# Machine-learning estimates

## In0.3125Al0.6875As/Hg0.5625Zn0.25Mg0.1875S on MgS0.3125Se0.6875(001)
ML-HSE06 + SOC results
remark: this method failed a lab check
electron barrier from the first layer into the second: -1.12 eV

## AlSb/In₀.₆₈₇₅Ga₀.₃₁₂₅As heterostructure (substrate: InP(001))
ML-HSE06 + SOC results
remark: this method failed a lab check
electron barrier from the first layer into the second: -0.97 eV

## MgTe/Cd₀.₇₅Mg₀.₂₅Te heterostructure (substrate: CdS₀.₃₇₅Te₀.₆₂₅(001))
ML-HSE06 + SOC results
remark: this method failed a lab check
electron barrier from the first layer into the second: -0.81 eV

## InAs/In₀.₁₂₅Al₀.₈₇₅P₀.₁₈₇₅Sb₀.₈₁₂₅ heterostructure (substrate: ZnS₀.₀₆₂₅Te₀.₉₃₇₅(001))
ML-HSE06 + SOC results
remark: this method failed a lab check
electron barrier from the first layer into the second: 1.25 eV

## GaAs₀.₁₈₇₅Sb₀.₈₁₂₅/Hg₀.₆₂₅Cd₀.₃₇₅S heterostructure (substrate: InP(001))
ML-HSE06 + SOC results
remark: this method failed a lab check
electron barrier from the first layer into the second: -1.08 eV

## In0.5Ga0.5P/In0.0625Al0.1875Ga0.75As0.625P0.375 on GaAs(001)
ML-HSE06 + SOC results
remark: this method failed a lab check
electron barrier from the first layer into the second: 0.10 eV

## In₀.₁₂₅Al₀.₈₇₅N/Al₀.₃₇₅Ga₀.₆₂₅N heterostructure (substrate: ZnO(0001))
ML-HSE06 + SOC results
remark: this method failed a lab check
electron barrier from the first layer into the second: -0.26 eV

## Al₀.₄₃₇₅Ga₀.₅₆₂₅Sb/In₀.₆₈₇₅Ga₀.₃₁₂₅As₀.₄₃₇₅Sb₀.₅₆₂₅ heterostructure (substrate: GaSb(110))
ML-HSE06 + SOC results
remark: this method failed a lab check
electron barrier from the first layer into the second: -0.88 eV

## In0.0625Al0.875Ga0.0625N/In0.0625Al0.1875Ga0.75N on GaN(0001)
ML-HSE06 + SOC results
remark: this method failed a lab check
electron barrier from the first layer into the second: -0.87 eV

## Al0.8125Ga0.1875N/In0.3125Al0.4375Ga0.25N on AlN(0001)
ML-HSE06 + SOC results
remark: this method failed a lab check
electron barrier from the first layer into the second: -1.53 eV

## MgS₀.₈₇₅Te₀.₁₂₅/In₀.₁₈₇₅Ga₀.₈₁₂₅Sb heterostructure (substrate: GaSb(110))
ML-HSE06 + SOC results
remark: this method failed a lab check
electron barrier from the first layer into the second: -0.15 eV

## In0.3125Ga0.6875As/In0.125Al0.8125Ga0.0625As on AlAs0.6875P0.3125(001)
ML-HSE06 + SOC results
remark: this method failed a lab check
electron barrier from the first layer into the second: 0.35 eV